Hf2ZrAs2N2 (No. 70) by ML-r2SCAN -> dimensionless Fröhlich hole–phonon coupling constant 0.53
HfNI (R-3m) by ML-r2SCAN+rVV10 and r2SCAN -> dimensionless Fröhlich hole–phonon coupling constant 1.03
YAgTeS (P21) by ML-r2SCAN -> dimensionless Fröhlich hole–phonon coupling constant 0.96
Ca3WN4 (Pmn21) by ML-r2SCAN -> dimensionless Fröhlich hole–phonon coupling constant 2.98